Calculated results with some random noise added

{"formula": "α-calcium difluoride", "case": "v_F–v_F center", "xc": "approximate HSE06", "(+2/+1) CTL above the VBM [eV]": 6.38}
{"formula": "hexagonal lanthanum sesquioxide", "sg": "No. 164", "case": "O_i–O_i center", "xc": "approximate HSE06", "(+2/0) CTL above the VBM [eV]": 0.77}
{"formula": "w-aluminium nitride", "case": "Mg_Al–v_Al center", "xc": "approximate HSE06", "remark": "Mg_Al–v_Al(-4) may not be converged; Mg_Al–v_Al can rearrange into a lower defect", "(−3/−4) CTL above the VBM [eV]": 3.43}
{"formula": "monoclinic gallium sesquioxide", "case": "Ge_Ga–H_i center", "xc": "approximate HSE06", "(+2/0) CTL above the VBM [eV]": 3.78}